Surrogate-model predictions

According to estimated HSE06, a nitrogen–fluorine defect pair (N_C–F_C) in C (space group Fd-3m, cubic) has a binding energy of the complex (isolated defects minus complex) for F_C′ + N_C′ → (F_C-N_C)′′ of 4.6 eV.
According to estimated HSE06, Sb on Si's site next to interstitial Na in diamond cubic Si (space group Fd-3m) has a binding energy of the complex (isolated defects minus complex) for neutral defects of -0.05 eV.
According to ML-predicted HSE06, a tungsten–phosphorus defect pair (W_In–P_In) in bixbyite In2O3 has a binding energy of the complex (isolated defects minus complex) for P_In•• + W_In••• → (P_In-W_In)••••• of -1 eV.
At the ML-estimated HSE06 level, Br on O's site next to F on O's site in β-Ga2O3 (space group C2/m) shows a binding energy of the complex (isolated defects minus complex) for Br_O• + F_O• → (Br_O-F_O)•• of -0.25 eV.
At the ML-HSE06 level, a zinc–zinc defect pair (Zn_Si–Zn_Ge) in zinc blende SiGe (space group F-43m, cubic) (alloy in an ordered configuration) shows a binding energy of the complex (isolated defects minus complex) for Zn_Ge′′ + Zn_Si′ → (Zn_Ge-Zn_Si)′′′ of -0.47 eV.
According to ML-estimated HSE06, a cobalt–niobium defect pair (Co_i–Nb_Hf) in baddeleyite-type HfO2 has a binding energy of the complex (isolated defects minus complex) for Nb_Hf× + Co_i× → (Nb_Hf-Co_i)× of 0.44 eV.
According to ML-estimated HSE06, a carbon–gallium defect pair (C_i–Ga_Zr) in baddeleyite (ZrO2) has a binding energy of the complex (isolated defects minus complex) for Ga_Zr′ + C_i× → (Ga_Zr-C_i)′ of 1.02 eV.
At the ML-HSE06 level, a magnesium–beryllium defect pair (Mg_Al–Be_Al) in alpha-Al2O3 shows a binding energy of the complex (isolated defects minus complex) for Be_Al• + Mg_Al′ → (Be_Al-Mg_Al)× of 0.75 eV.
According to ML-HSE06, Be on C's site next to Cl on Si's site in 3C-SiC (space group F-43m) has a binding energy of the complex (isolated defects minus complex) for Be_C× + Cl_Si•• → (Be_C-Cl_Si)•• of 3.6 eV.
At the estimated HSE06 level, B on Si's site next to interstitial C in α-quartz SiO2 (space group P3221) shows a binding energy of the complex (isolated defects minus complex) for neutral defects of 4.5 eV.
According to ML-HSE06, Be on Sn's site next to interstitial N in rutile SnO2 (space group P42/mnm) has a binding energy of the complex (isolated defects minus complex) for Be_Sn× + N_i•• → (Be_Sn-N_i)•• of 2.93 eV.
At the ML-HSE06 level, a magnesium–lanthanum defect pair (Mg_Zr–La_Zr) in ZrHfO4 (space group Pc, monoclinic) (alloy in an ordered configuration) shows a binding energy of the complex (isolated defects minus complex) for La_Zr′ + Mg_Zr× → (La_Zr-Mg_Zr)′ of 1.02 eV.
According to ML-predicted HSE06, a manganese–hafnium defect pair (Mn_i–Hf_In) in zinc blende InP has a binding energy of the complex (isolated defects minus complex) for neutral defects of 0.16 eV.
According to ML-predicted HSE06, a hydrogen–phosphorus defect pair (H_i–P_O) in cubic Y2O3 has a binding energy of the complex (isolated defects minus complex) for P_O••••••• + H_i• → (P_O-H_i)•••••••• of -1.54 eV.
According to ML-HSE06, a nitrogen–indium defect pair (N_i–In_Si) in hafnon (HfSiO4) has a binding energy of the complex (isolated defects minus complex) for In_Si′ + N_i× → (In_Si-N_i)′ of 0.27 eV.
According to surrogate HSE06, a manganese–phosphorus defect pair (Mn_i–P_Sn) in tetragonal SnO has a binding energy of the complex (isolated defects minus complex) for neutral defects of 1.64 eV.
At the surrogate HSE06 level, a fluorine–boron defect pair (F_i–B_Ga) in ZnGaInO4 (space group P2/m, monoclinic) (alloy in an ordered configuration) shows a binding energy of the complex (isolated defects minus complex) for B_Ga× + F_i′ → (B_Ga-F_i)′ of 0.26 eV.
At the ML-predicted HSE06 level, a nickel–nitrogen defect pair (Ni_i–N_Al) in wurtzite AlN shows a binding energy of the complex (isolated defects minus complex) for N_Al′ + Ni_i× → (N_Al-Ni_i)′ of 2.89 eV.
According to ML-HSE06, Mo on Ti's site next to Nb on Ti's site in anatase TiO2 (space group I41/amd) has a binding energy of the complex (isolated defects minus complex) for Mo_Ti× + Nb_Ti• → (Mo_Ti-Nb_Ti)• of -0.01 eV.
According to ML-HSE06, Li on Ga's site next to Ti on Ga's site in wurtzite GaN (space group P63mc) has a binding energy of the complex (isolated defects minus complex) for Li_Ga× + Ti_Ga• → (Li_Ga-Ti_Ga)• of 0.36 eV.
According to ML-predicted HSE06, an indium–arsenic defect pair (In_Zn–As_Zn) in wurtzite ZnO (space group P6_3mc, hexagonal) has a binding energy of the complex (isolated defects minus complex) for As_Zn•• + In_Zn• → (As_Zn-In_Zn)••• of -0.88 eV.
According to ML-estimated HSE06, a molybdenum–cadmium defect pair (Mo_B–Cd_B) in cubic BAs (space group F-43m, cubic) has a binding energy of the complex (isolated defects minus complex) for Cd_B′ + Mo_B× → (Cd_B-Mo_B)′ of 0.16 eV.
According to estimated HSE06, a vacancy–sodium defect pair (V_N–Na_Si) in beta-Si3N4 has a binding energy of the complex (isolated defects minus complex) for neutral defects of 5.66 eV.
According to ML-HSE06, a tellurium–selenium defect pair (Te_P–Se_P) in zinc blende GaP (space group F-43m, cubic) has a binding energy of the complex (isolated defects minus complex) for neutral defects of -0.37 eV.
According to ML-predicted HSE06, an iron–bromine defect pair (Fe_Ge–Br_O) in rutile GeO2 has a binding energy of the complex (isolated defects minus complex) for Br_O• + Fe_Ge• → (Br_O-Fe_Ge)•• of 0.24 eV.
According to ML-estimated HSE06, a rhenium–boron defect pair (Re_Mo–B_Mo) in molybdenite (MoS2) (space group P6_3/mmc, hexagonal) has a binding energy of the complex (isolated defects minus complex) for neutral defects of 1.26 eV.
At the ML-estimated HSE06 level, an arsenic–aluminum defect pair (As_Ga–Al_Ga) in cubic GaAs shows a binding energy of the complex (isolated defects minus complex) for neutral defects of 0.08 eV.
According to ML-predicted HSE06, a silicon–calcium defect pair (Si_O–Ca_Be) in wurtzite BeO (space group P6_3mc, hexagonal) has a binding energy of the complex (isolated defects minus complex) for Fermi energy at the valence band edge of 1.62 eV.
According to estimated HSE06, an yttrium–iron defect pair (Y_Ge–Fe_Ge) in diamond-cubic Ge (space group Fd-3m, cubic) has a binding energy of the complex (isolated defects minus complex) for Fermi energy at mid-gap of 0.23 eV.
At the ML-HSE06 level, a gallium–carbon defect pair (Ga_N–C_Si) in sinoite (Si2N2O) shows a binding energy of the complex (isolated defects minus complex) for C_Si× + Ga_N× → (C_Si-Ga_N)× of 2.02 eV.
At the ML-predicted HSE06 level, a copper–arsenic defect pair (Cu_Cd–As_Te) in zinc blende CdTe shows a binding energy of the complex (isolated defects minus complex) for As_Te′ + Cu_Cd′ → (As_Te-Cu_Cd)′′ of -0.39 eV.
At the surrogate HSE06 level, a vacancy–aluminum defect pair (V_O–Al_Sc) in cubic Sc2O3 shows a binding energy of the complex (isolated defects minus complex) for Fermi energy at mid-gap of 0.66 eV.